# Output of a DFT surrogate for materials that may not exist

* cubic Al(100) deposited on rhombohedral CuInO2(01-12): ML-r²SCAN+rVV10 with HSE06 band edges (remark: this method failed a lab check) p-type Schottky barrier 1.62 eV
* P63/mmc Hf(10-11) on Pmc21 ScAlN2(110) [wurtzite (10-10)]: ML-r²SCAN+rVV10 with HSE06 band edges (remark: this method failed a lab check) p-type Schottky barrier 2.83 eV
* tetragonal In(101) deposited on tetragonal ZnGeAs2(110): ML-r²SCAN+rVV10 with HSE06 band edges (remark: this method failed a lab check) p-type Schottky barrier 0.32 eV
* hexagonal YGa2(0001) deposited on monoclinic Ba2ZnO3(001), coincidence cell 2: ML-r²SCAN+rVV10 with HSE06 band edges (remark: this method failed a lab check) p-type Schottky barrier 3.86 eV
* cubic VRh3(100) deposited on hexagonal ZnO(10-10): ML-r²SCAN+rVV10 with HSE06 band edges (remark: this method failed a lab check) p-type Schottky barrier 2.55 eV
* tetragonal RuO2(100) deposited on cubic MgSe2(100): ML-r²SCAN+rVV10 with HSE06 band edges (remark: this method failed a lab check) p-type Schottky barrier 0.57 eV
* cubic Nb(110) deposited on rhombohedral CaSnF6(01-12): ML-r²SCAN+rVV10 with HSE06 band edges (remark: this method failed a lab check) p-type Schottky barrier 7.23 eV
* TaN(10-10) [P-6m2] deposited on tetragonal In2S3(001): ML-r²SCAN+rVV10 with HSE06 band edges (remark: this method failed a lab check) p-type Schottky barrier 1.28 eV
* monoclinic Pd7Se2(001) deposited on trigonal CaSb2O6(11-20): ML-r²SCAN+rVV10 with HSE06 band edges (remark: this method failed a lab check) p-type Schottky barrier 3.35 eV
* cubic YbIn(110) deposited on cubic Cu2O(111): ML-r²SCAN+rVV10 with HSE06 band edges (remark: this method failed a lab check) p-type Schottky barrier 1.40 eV
* P63/mmc Mg(10-11) on Pnma Sb2Se3(100): ML-r²SCAN+rVV10 with HSE06 band edges (remark: this method failed a lab check) p-type Schottky barrier 1.07 eV
* cubic MgPd(110) deposited on cubic IrSb3(110): ML-r²SCAN+rVV10 with HSE06 band edges (remark: this method failed a lab check) p-type Schottky barrier -0.10 eV
* hexagonal ThNi2(0001) deposited on cubic CsF(110): ML-r²SCAN+rVV10 with HSE06 band edges (remark: this method failed a lab check) p-type Schottky barrier 4.69 eV
* cubic ScPd3(110) deposited on monoclinic Ga2S3(010): ML-r²SCAN+rVV10 with HSE06 band edges (remark: this method failed a lab check) p-type Schottky barrier 1.52 eV
* Im-3m W(110) on P42/mnm ZnF2(100), fit 2: ML-r²SCAN+rVV10 with HSE06 band edges (remark: this method failed a lab check) p-type Schottky barrier 4.61 eV
* hexagonal Zr(0001) deposited on tetragonal Bi2MgO6(101), coincidence cell 2: ML-r²SCAN+rVV10 with HSE06 band edges (remark: this method failed a lab check) p-type Schottky barrier 2.17 eV
* cubic Pt(110) deposited on hexagonal MgMoN2(0001): ML-r²SCAN+rVV10 with HSE06 band edges (remark: this method failed a lab check) p-type Schottky barrier -0.28 eV
* cubic Ir(110) deposited on orthorhombic SrSi6N8(100): ML-r²SCAN+rVV10 with HSE06 band edges (remark: this method failed a lab check) p-type Schottky barrier 2.14 eV
* P-6m2 TaN(10-10) on P42/mnm ZnF2(101): ML-r²SCAN+rVV10 with HSE06 band edges (remark: this method failed a lab check) p-type Schottky barrier 4.26 eV
* cubic YAg(110) deposited on rhombohedral YF3(01-12): ML-r²SCAN+rVV10 with HSE06 band edges (remark: this method failed a lab check) p-type Schottky barrier 7.83 eV
* orthorhombic Ni2Si(001) deposited on InSe(0001) [P6_3/mmc]: ML-r²SCAN+rVV10 with HSE06 band edges (remark: this method failed a lab check) p-type Schottky barrier 1.07 eV
* Fm-3m NdS(100) on F-43m ZnS(110): ML-r²SCAN+rVV10 with HSE06 band edges (remark: this method failed a lab check; 4f levels left out) p-type Schottky barrier 2.43 eV
* cubic NbIr3(110) deposited on cubic NbRuSb(110): ML-r²SCAN+rVV10 with HSE06 band edges (remark: this method failed a lab check) p-type Schottky barrier 0.51 eV
* I4/mmm NbPd3(101) on R-3m TlBiS2(10-14): ML-r²SCAN+rVV10 with HSE06 band edges (remark: this method failed a lab check) p-type Schottky barrier 0.71 eV
* P63/mmc Hf(10-11) on I4/mmm Ca4Bi2O(001): ML-r²SCAN+rVV10 with HSE06 band edges (remark: this method failed a lab check) p-type Schottky barrier 0.74 eV
* cubic Pd(100) deposited on trigonal La2O2S(01-11): ML-r²SCAN+rVV10 with HSE06 band edges (remark: this method failed a lab check) p-type Schottky barrier 2.11 eV
* cubic HfN(100) deposited on tetragonal AgInSe2(110): ML-r²SCAN+rVV10 with HSE06 band edges (remark: this method failed a lab check) p-type Schottky barrier 0.97 eV
* Pm-3m Ba3SnO(100) on Pbcn CaNb2O6(010): ML-r²SCAN+rVV10 with HSE06 band edges (remark: this method failed a lab check) p-type Schottky barrier 4.64 eV
* monoclinic NbSb2(10-1) deposited on cubic Ag3PO4(100): ML-r²SCAN+rVV10 with HSE06 band edges (remark: this method failed a lab check) p-type Schottky barrier 1.45 eV
* tetragonal MnPt(001) deposited on orthorhombic LaOS(111): ML-r²SCAN+rVV10 with HSE06 band edges (remark: this method failed a lab check) p-type Schottky barrier 0.88 eV
* rhombohedral Bi3Se4(0001) deposited on tetragonal InGaSb2(001) [zincblende (100)]: ML-r²SCAN+rVV10 with HSE06 band edges (remark: this method failed a lab check) p-type Schottky barrier -0.27 eV
* tetragonal Ti5Si4(101) deposited on Ba2TiS4(001) [I4/mmm], coincidence cell 2: ML-r²SCAN+rVV10 with HSE06 band edges (remark: this method failed a lab check) p-type Schottky barrier 1.71 eV